Crystal & Symmetry & Theory & Refractive index in the long-wavelength limit \\
\hline
Rb2Ru3O8 & C2/m & ML-r2SCAN shifted to the HSE06 gap & 2.66 \\
Hf2 Ni1 O5 & C2/m & ML-r2SCAN+U shifted to the HSE06 gap & 2.01 \\
Al1 H6 K1 Mn1 & P21/c & ML-r2SCAN shifted to the HSE06 gap & 1.91 \\
MnHfS3 & P31c & ML-r2SCAN shifted to the HSE06 gap & 2.76 \\
BiBO3 & R3m & ML-r2SCAN shifted to the HSE06 gap with spin–orbit coupling & 2.07 \\
Fe2 O7 Ru2 & Fd-3m & ML-r2SCAN shifted to the HSE06 gap & 3.05 \\
F3 K3 O3 Te1 & R3 & ML-r2SCAN shifted to the HSE06 gap & 1.540 \\
K4Ca4Cr4CoF28 & I4/mmm & ML-r2SCAN+U shifted to the HSE06 gap & 1.484 \\
Cl22 Na3 Np3 S6 Zn8 & P-3m1 & ML-r2SCAN+rVV10 shifted to the HSE06 gap & 1.86 \\
Ag6 I1 O5 P1 & F-43m & ML-r2SCAN shifted to the HSE06 gap & 2.25 \\
I3 O9 Tl2 & P-1 & ML-r2SCAN shifted to the HSE06 gap & 2.10 \\
C3F7Cl2SbO2Pb & P21/c & ML-r2SCAN shifted to the HSE06 gap with spin–orbit coupling & 1.67 \\
V(AsO4)F & C2/c & ML-r2SCAN+U shifted to the HSE06 gap & 1.97 \\
Ca7GeBiF21 & Pnma & ML-r2SCAN shifted to the HSE06 gap & 1.535 \\
O6 Sr2 Ta1 Y1 & Fm-3m & ML-r2SCAN shifted to the HSE06 gap & 1.94 \\
Ac2 Mg1 O4 & I4/mmm & ML-r2SCAN shifted to the HSE06 gap & 2.00 \\
C11H11N3O4 & P-1 & ML-r2SCAN+rVV10 shifted to the HSE06 gap & 1.83 \\
C10H12FNO3 & P21 & ML-r2SCAN+rVV10 shifted to the HSE06 gap & 1.66 \\
Ir(CN2)F & Cmcm & ML-r2SCAN shifted to the HSE06 gap & 2.23 \\
C10H16Ti6O6 & P21/c & ML-r2SCAN+rVV10 shifted to the HSE06 gap & 2.12 \\
As2 Bi1 Cl2 Cs1 & P42/m & ML-r2SCAN+rVV10 shifted to the HSE06 gap & 2.60 \\
Ca1 Cu1 F9 Ge1 Zn1 & C2/c & ML-r2SCAN shifted to the HSE06 gap & 1.506 \\
Cs2 La2 O13 S3 & P21/c & ML-r2SCAN shifted to the HSE06 gap & 1.64 \\
Br7 I7 Pb2 V4 & Cmcm & ML-r2SCAN+U shifted to the HSE06 gap & 2.20 \\